Estimates, from a fitted model

# ML-estimated longitudinal sound speed [km/s]; ML-estimated formation enthalpy [eV per atom]
Ni₄Sb₉.₄Sn₂.₆ is 4.18 -0.21
Mg₃S (I4̄) is 6.1 -0.73
Ir0.9C0.1 is 5.1 0.05
LuNi₀.₈Co₀.₂Sb is 4.44 -0.87
Hf₃Sc₂F₁₈ is 5.6 -4.10
fluorine is 2.49 -0.22